Sr0.5Ba0.5TiO3/KNbO3 on a (001) Sr0.5Ca0.5ZrO3 substrate by an ML model of a dielectric-dependent hybrid with spin–orbit coupling (remark: this method failed a lab check) -> valence band step from KNbO3 to Ba0.5Sr0.5TiO3 0.13 eV
K0.5Ag0.5NbO3/Ba0.5Pb0.5SnO3 on NdScO3(001) by an ML model of a dielectric-dependent hybrid with spin–orbit coupling (remark: this method failed a lab check) -> valence band step from Ba0.5Pb0.5SnO3 to K0.5Ag0.5NbO3 0.29 eV
KSbO3/LaScO3 on a (001) BaHf0.25Ti0.75O3 substrate by an ML model of a dielectric-dependent hybrid with spin–orbit coupling (remark: this method failed a lab check) -> valence band step from LaScO3 to KSbO3 -0.35 eV
Ca0.5Pb0.5Zr0.5Ge0.5O3/SrSnO3 on AgTa0.25Nb0.75O3(001) by an ML model of a dielectric-dependent hybrid with spin–orbit coupling (remark: this method failed a lab check) -> valence band step from SrSnO3 to Ca0.5Pb0.5Zr0.5Ge0.5O3 1.80 eV
LaInO3/LaGaO3 on a (001) CaZr0.75Ti0.25O3 substrate by an ML model of a dielectric-dependent hybrid with spin–orbit coupling (remark: this method failed a lab check) -> valence band step from LaGaO3 to LaInO3 0.32 eV
β-Al1.5Ga0.5O3/β-Al0.75Ga1.25O3 on β-Al1.25Ga0.75O3(−201) by an ML model of a dielectric-dependent hybrid with spin–orbit coupling (remark: this method failed a lab check) -> valence band step from β-Al0.75Ga1.25O3 to β-Al1.5Ga0.5O3 -0.27 eV
AgTaO3/AgNb0.75Ta0.25O3 on a (001) KTa0.5Nb0.5O3 substrate by an ML model of a dielectric-dependent hybrid with spin–orbit coupling (remark: this method failed a lab check) -> valence band step from AgTa0.25Nb0.75O3 to AgTaO3 -0.17 eV
β-In0.5Al1.5O3/β-In0.5Al0.5GaO3 on a (010) β-Al1.5Ga0.5O3 substrate by an ML model of a dielectric-dependent hybrid with spin–orbit coupling (remark: this method failed a lab check) -> valence band step from β-Al0.5In0.5GaO3 to β-Al1.5In0.5O3 -0.47 eV
LaScO3/Na0.5K0.5SbO3 on a (001) PrScO3 substrate by an ML model of a dielectric-dependent hybrid with spin–orbit coupling (remark: this method failed a lab check) -> valence band step from K0.5Na0.5SbO3 to LaScO3 0.36 eV
Pb0.5Ca0.5ZrO3/Ba0.5Sr0.5Zr0.75Hf0.25O3 on a (001) LaScO3 substrate by an ML model of a dielectric-dependent hybrid with spin–orbit coupling (remark: this method failed a lab check) -> valence band step from Ba0.5Sr0.5Zr0.75Hf0.25O3 to Ca0.5Pb0.5ZrO3 1.51 eV
Y0.5Bi0.5Al0.5Lu0.5O3/Sr0.5Ca0.5SnO3 on BiScO3(001) by an ML model of a dielectric-dependent hybrid with spin–orbit coupling (remark: this method failed a lab check) -> valence band step from Sr0.5Ca0.5SnO3 to Y0.5Bi0.5Al0.5Lu0.5O3 1.78 eV
PbHfO3/NaSbO3 on a (001) SrTiO3 substrate by an ML model of a dielectric-dependent hybrid with spin–orbit coupling (remark: this method failed a lab check) -> valence band step from NaSbO3 to PbHfO3 1.68 eV
β-Ga1.75In0.25O3/β-In0.5Al1.5O3 on a (−201) β-Al0.75Ga1.25O3 substrate by an ML model of a dielectric-dependent hybrid with spin–orbit coupling (remark: this method failed a lab check) -> valence band step from β-Al1.5In0.5O3 to β-In0.25Ga1.75O3 0.19 eV
PbTi0.25Ge0.75O3/K0.5Ag0.5NbO3 on SrTiO3(001) by an ML model of a dielectric-dependent hybrid with spin–orbit coupling (remark: this method failed a lab check) -> valence band step from K0.5Ag0.5NbO3 to PbTi0.25Ge0.75O3 0.39 eV
NaNbO3/Na0.5K0.5NbO3 on a (001) Ba0.5Sr0.5TiO3 substrate by an ML model of a dielectric-dependent hybrid with spin–orbit coupling (remark: this method failed a lab check) -> valence band step from K0.5Na0.5NbO3 to NaNbO3 -0.05 eV
SrTi0.75Zr0.25O3/KNbO3 on a (001) NdScO3 substrate by an ML model of a dielectric-dependent hybrid with spin–orbit coupling (remark: this method failed a lab check) -> valence band step from KNbO3 to SrZr0.25Ti0.75O3 -0.09 eV
Ba0.5Pb0.5Hf0.5Ti0.5O3/Pb0.5Ba0.5ZrO3 on a (001) KNbO3 substrate by an ML model of a dielectric-dependent hybrid with spin–orbit coupling (remark: this method failed a lab check) -> valence band step from Ba0.5Pb0.5ZrO3 to Ba0.5Pb0.5Hf0.5Ti0.5O3 -0.04 eV
Ca0.5Pb0.5Zr0.5Hf0.5O3/PbHfO3 on a (001) SrTiO3 substrate by an ML model of a dielectric-dependent hybrid with spin–orbit coupling (remark: this method failed a lab check) -> valence band step from PbHfO3 to Ca0.5Pb0.5Zr0.5Hf0.5O3 0.35 eV
SrGe0.75Zr0.25O3/SrSnO3 on a (001) LaScO3 substrate by an ML model of a dielectric-dependent hybrid with spin–orbit coupling (remark: this method failed a lab check) -> valence band step from SrSnO3 to SrZr0.25Ge0.75O3 0.76 eV
NaSb0.25Nb0.75O3/SrGe0.25Ti0.75O3 on a (001) SrTiO3 substrate by an ML model of a dielectric-dependent hybrid with spin–orbit coupling (remark: this method failed a lab check) -> valence band step from SrTi0.75Ge0.25O3 to NaNb0.75Sb0.25O3 -0.50 eV
PbTiO3/Bi0.5La0.5GaO3 on a (001) KNb0.25Sb0.75O3 substrate by an ML model of a dielectric-dependent hybrid with spin–orbit coupling (remark: this method failed a lab check) -> valence band step from La0.5Bi0.5GaO3 to PbTiO3 0.43 eV
PbHfO3/Ca0.5Pb0.5Sn0.25Ti0.75O3 on NdScO3(001) by an ML model of a dielectric-dependent hybrid with spin–orbit coupling (remark: this method failed a lab check) -> valence band step from Ca0.5Pb0.5Sn0.25Ti0.75O3 to PbHfO3 -0.24 eV
β-Ga2O3/β-Ga0.75Al1.25O3 on a (001) β-Ga2O3 substrate by an ML model of a dielectric-dependent hybrid with spin–orbit coupling (remark: this method failed a lab check) -> valence band step from β-Al1.25Ga0.75O3 to β-Ga2O3 0.19 eV
Ba0.5Sr0.5HfO3/CaZrO3 on SrTiO3(001) by an ML model of a dielectric-dependent hybrid with spin–orbit coupling (remark: this method failed a lab check) -> valence band step from CaZrO3 to Ba0.5Sr0.5HfO3 -0.01 eV